# Estimates from a network trained on simulations (not first-principles results)

Q: What does ML-r2SCAN give for a PtTl/amorphous ZrO$_2$ stack (remark: a learned potential made the glass)?
A: The work of separation W$_{sep}$ without relaxation is 0.34 J m-2.

Q: What does ML-r2SCAN give for a largely disordered CaTi/amorphous Al$_2$O$_3$ stack (remark: a learned potential made the glass)?
A: The work of separation W$_{sep}$ without relaxation is 3.89 J m-2.

Task: estimate the ML-r2SCAN result for a GaPb/amorphous ZrO$_2$ stack (remark: a learned potential made the glass).
Answer: work of separation W$_{sep}$ without relaxation 0.36 J m-2

Q: What does ML-r2SCAN give for TcTi on amorphous HfO2 with 2 O/nm² between them (remark: a learned potential made the glass)?
A: The work of separation W$_{sep}$ without relaxation is 3.47 J m-2.

Q: What does ML-r2SCAN give for a CdTa/amorphous Al$_2$O$_3$ stack (remark: a learned potential made the glass)?
A: The work of separation W$_{sep}$ without relaxation is 0.74 J m-2.

Task: estimate the ML-r2SCAN result for a SbTi/amorphous Al$_2$O$_3$ stack (remark: a learned potential made the glass).
Answer: work of separation W$_{sep}$ without relaxation 0.69 J m-2

Q: What does ML-r2SCAN give for crystalline Ni3Ca on amorphous Al2O3 with 4.5 O/nm² between them (remark: a learned potential made the glass)?
A: The work of separation W$_{sep}$ without relaxation is 2.63 J m-2.

Q: What does ML-r2SCAN give for La on amorphous SiO2 (remark: a learned potential made the glass)?
A: The work of separation W$_{sep}$ without relaxation is 3.04 J m-2.

Task: estimate the ML-r2SCAN result for an Y$_3$Au/amorphous ZrO$_2$ stack (remark: a learned potential made the glass).
Answer: work of separation W$_{sep}$ without relaxation 4.36 J m-2

Task: estimate the ML-r2SCAN result for a crystalline RuW/amorphous Al$_2$O$_3$ stack (remark: a learned potential made the glass).
Answer: work of separation W$_{sep}$ without relaxation 2.39 J m-2

Q: What does ML-r2SCAN give for IrSr on amorphous HfO2 (remark: a learned potential made the glass)?
A: The work of separation W$_{sep}$ without relaxation is 2.42 J m-2.

Task: estimate the ML-r2SCAN result for a crystalline Lu/amorphous Al$_2$O$_3$ stack, with 2 interfacial O atoms per nm² (remark: a learned potential made the glass).
Answer: work of separation W$_{sep}$ without relaxation 4.62 J m-2